amorphous Ge74B13Ti13 oxide was studied in ML-r²SCAN+rVV10 (remark: a learned potential made the glass), where its density equals 3.43 g/cm³.
amorphous C83Al12Y5 oxide was studied in ML-r²SCAN+rVV10 (remark: a learned potential made the glass), where its density equals 2.84 g/cm³.
Within ML-DFT (r2SCAN), amorphous molybdenum-silicon-boron-phosphorus (78 at.% Mo, 6 at.% Si, 12 at.% B and 4 at.% P) (remark: a learned potential made the glass) is found to have a density of 9.06 g/cm³.
Within ML-r²SCAN+rVV10, amorphous Ti15.4Mg12.8Zr5.3Si4.1O62.4 (remark: a learned potential made the glass) is found to have a density of 3.77 g/cm³.
Within ML-r²SCAN+rVV10, amorphous Hf86Al14 oxynitride with 28% N (remark: a learned potential made the glass) is found to have a density of 9.21 g/cm³.
amorphous Hf59La41 oxynitride with 59% N was studied in ML-r²SCAN+rVV10 (remark: a learned potential made the glass), where its density equals 8.21 g/cm³.
amorphous nickel-iron (51 at.% Ni and 49 at.% Fe) was studied in ML-DFT (r2SCAN) (remark: a learned potential made the glass), where its density equals 8.26 g/cm³.
Hf0.88La0.07Ge0.05O1.965 glass was studied in ML-r²SCAN+rVV10 (remark: a learned potential made the glass), where its density equals 9.00 g/cm³.